| formula | space group | functional | result |
|---|---|---|---|
| BiTl2LaAs4S12 | P2_1, No. 4 | ML-r2SCAN | hole polaron effective mass 2.8 m_0 |
| IrSi3Ga2 | C2/m, No. 12 | ML-r2SCAN | imaginary part of the interband dielectric function at 1.25 eV 18 |
| Mg3ZrNbIr3 intermetallic | I4mm, No. 107 | ML-r2SCAN | phonon contribution to the Helmholtz free energy (T = 100 K) 31 meV/atom |
| calcium tantalum nitride CaTa2N4 | Cc, No. 9 | ML-HSE06 | estimated direct gap E_g,dir with spin-orbit coupling included 2.7 eV |